Machine-learning estimates, not calculations

{"formula": "α-Al2O3", "sg": "R-3c", "case": "Ca in place of one Al atom paired with Nb substituting for Al", "xc": "ML-predicted HSE06", "binding energy (positive if they attract) (Ca_Al(-1) + Nb_Al(+2) → Ca_Al–Nb_Al(+1)) [eV]": 1.13}